Rough figures, taken from calculations and perturbed at random

Within approximate HSE06, the Ca-N pair (Ca_Hf–N_O) in monoclinic HfO2 (P2_1/c) is found to have an E_b (Fermi level at the conduction band minimum, isolated defects minus complex) of -0.6 eV.